Estimated by a model fitted to DFT

Task: estimate the ML-estimated r2SCAN+rVV10 result for the cubic RbBr(100)/orthorhombic Gd₃NbO₇(010) interface.
Answer: ideal work of separation 0.53 J/m2

Q: What does ML-estimated r2SCAN+rVV10 give for the cubic ZrN(100)/cubic CuCl(110) interface (remark: this method failed a lab check: work of separation)?
A: The ideal work of separation is 1.08 J/m2.

Q: What does ML-estimated r2SCAN+rVV10 give for the tetragonal CuAl₂(110)/cubic AuZn(110) interface?
A: The ideal work of separation is 2.32 J/m2.

Q: What does ML-estimated r2SCAN+rVV10 give for the hexagonal Ti₂GaN(0001)/monoclinic La₂Si₂O₇(001) interface (remark: this method failed a lab check: work of separation)?
A: The ideal work of separation is 1.75 J/m2.